Estimated by a model fitted to DFT

ML-predicted HSE06 gives the zinc–carbon complex (ZnAl–CN) in wurtzite AlN (P6₃mc, hexagonal) (remark: shallow levels aren't counted) a charge-state transition level (2+/0) referenced to the VBM of 1.11 eV.

surrogate HSE06 gives the silicon–manganese complex (SiGa–MnGa) in beta-Ga₂O₃ (remark: shallow levels aren't counted) a charge-state transition level (2+/+) referenced to the VBM of 1.36 eV.

ML-estimated HSE06 gives K on Ga's site next to a vacancy of As in zinc-blende GaAs (F-43m) (remark: shallow levels aren't counted) a charge-state transition level (+/−) referenced to the VBM of 0.61 eV.

ML-HSE06 predicts that the hydrogen–fluorine complex (Hᵢ–Fᵢ) in diamond cubic Si (Fd3̄m, cubic) has a complex binding energy (isolated defects minus complex) for Fᵢ• + Hᵢ′ → (Fᵢ-Hᵢ)× of 1.57 eV.

ML-HSE06 gives Sr on Ga's site next to a vacancy of P in zinc-blende GaP (F-43m) a complex binding energy (isolated defects minus complex) for p-type limit, E_F = E_v of 2.15 eV.

ML-HSE06 predicts that diffusion of the Ge_{Be}-V_{Be} complex in BeO (P6₃mc, hexagonal) (wurtzite, q = 0) has a migration barrier of 2.31 eV.

ML-r2SCAN predicts that diffusion of the Re_{Ag}-V_{Ag} complex in Ag (Fm3̄m, cubic) (fcc) has a migration barrier of 1.02 eV.

surrogate HSE06 gives C on O's site next to C on O's site in wurtzite ZnO (P63mc) (remark: shallow levels aren't counted) a charge-state transition level (4+/3+) referenced to the VBM of 0.17 eV.

estimated HSE06 gives the oxygen–sodium complex (Oᵢ–Naᵢ) in α-quartz SiO₂ a complex binding energy (isolated defects minus complex) for neutral pair from neutral constituents of 4.86 eV.

estimated r2SCAN predicts that diffusion of interstitial ruthenium in HfO₂ (P2₁/c, monoclinic) (monoclinic, q = 0) has a migration barrier of 2.62 eV.

ML-HSE06 gives the oxygen–selenium complex (Oᵢ–Se_{O}) in monoclinic ZrO₂ (P2₁/c, monoclinic) a complex binding energy (isolated defects minus complex) for Se_{O}•• + Oᵢ•• → (Se_{O}-Oᵢ)•••• of 1.6 eV.

surrogate HSE06 gives Ge migration by the interstitial mechanism in In2O3 (Ia-3) (bixbyite, charge +4) a migration barrier of 1.5 eV.

ML-HSE06 predicts that the antimony–phosphorus complex (SbC–PSi) in 4H-SiC (P6₃mc, hexagonal) (remark: shallow levels aren't counted) has a charge-state transition level (2+/0) referenced to the VBM of 2.64 eV.

surrogate HSE06 gives the nitrogen–chromium complex (Nᵢ–Crᵢ) in ZB InP (remark: shallow levels aren't counted) a charge-state transition level (+/0) referenced to the VBM of 1.02 eV.

ML-estimated r2SCAN predicts that diffusion of interstitial boron in GeO₂ (P3₁21, trigonal) (α-quartz, q = -1) has a migration barrier of 2.04 eV.

ML-HSE06 predicts that Mg on Hf's site next to interstitial Mn in HfZrO4 (Pc) (an ordered alloy) has a complex binding energy (isolated defects minus complex) for Mg_{Hf}′′ + Mnᵢ× → (Mg_{Hf}-Mnᵢ)′′ of 0.46 eV.